# Predictions of a model fitted to DFT for possibly hypothetical materials

At the ML-r2SCAN level, Fe10Pt6C in I4/mmm shows a formation energy of -0.2 eV/atom.